# A fitted model's guesses for real and hypothetical materials (not first-principles results)

CeNdAl2O6 in R32
functional: ML-r2SCAN+U
energy distance to the next-lowest conduction band with the same spin orientation: 0.01 eV

Ba2MgAu3 in Fmmm
functional: ML-r2SCAN
Debye temperature θ_D: 137 K

MgPdRu6 in P4/mmm
functional: ML-r2SCAN
imaginary part of the interband dielectric function at 1.25 eV: 69

NdAgTi2O6 in Pmc21
functional: ML-r2SCAN
hole effective mass along the c axis: 7.5 m₀

VPt3Mo4 in Pmmm
functional: ML-r2SCAN
spectral reflectance R(λ) at 550 nm: 63.9 %

V12CoGe3 in Pmmm
functional: ML-r2SCAN
site magnetic moment (max.): 0.95 Bohr magnetons

amorphous Si51Al27Ge22 oxide
functional: ML-r2SCAN+rVV10
remark: a learned potential made the glass
mean bond distance: 1.685 Å

Pr2MoC2 in P42/mnm
functional: ML-r2SCAN
imaginary part of the interband dielectric function at 3 eV: 12.9

Ag2HgSiTeSe3 in Cm
functional: ML-r2SCAN+rVV10 and r2SCAN
piezoelectric stress coefficient e_33 maximized over crystal orientation: 0.52 C/m²

Sc6CrO12 in R-3
functional: ML-r2SCAN shifted to the HSE06 gap
n at 589 nm: 3.22

BeSc2C8N8 in P-3m1
functional: ML-r2SCAN+rVV10
average elastic wave velocity v_m: 3.71 km s⁻¹

AgInSnO4 in Imma
functional: ML-r2SCAN
phonon contribution to the Helmholtz free energy (T = 200 K): 42.7 meV/atom

Hg3BeS4 in Pmn21
functional: ML-r2SCAN
phonon contribution to the Helmholtz free energy (T = 200 K): 5.1 meV/atom

SrIrPdGe2 in P4/nmm
functional: ML-r2SCAN
plasmonic figure of merit −ε′/ε″ at 633 nm: 0.77

La6Hf9MgCo14Ir in Cmmm
functional: ML-r2SCAN
product of resistivity and electron mean free path along the least favourable axis: 59 ×10⁻¹⁶ Ω m²

TaCrAl in I4mm
functional: ML-r2SCAN
unscreened free-electron (Drude) plasma energy: 2.13 eV

Ru2RhGa3 in Cmmm
functional: ML-r2SCAN
stiffness coefficient c44: 107.4 GPa

Zn2AlPN4 in Aem2
functional: ML-r2SCAN
magnitude of the piezoelectric charge constant under hydrostatic pressure: 0.26 pC/N

KRuSbO6 in P312
functional: ML-r2SCAN
estimated E_g^SOC: 0.16 eV

Ti3Rh2NiAl3 in P-62m
functional: ML-r2SCAN
spectral reflectance R(λ) at 650 nm: 58.4 %

Pm-3m TiRu(100) on I-4 Cu2ZnSnSe4(001)
functional: ML-r2SCAN+rVV10 with HSE06 band edges
remark: this method failed a lab check
p-type Schottky barrier: 0.59 eV

GaCo(CO3)F2 in P63
functional: ML-r2SCAN+U shifted to the HSE06 gap
real part of the refractive index at 589 nm with the electric field perpendicular to c: 1.66

YRuSb2 in P4/nmm
functional: ML-r2SCAN
stiffness coefficient c33: 130 GPa

ZnAu2(SO4)4 in C2/m
functional: ML-r2SCAN
intensity of the strongest infrared line: 4930 km/mol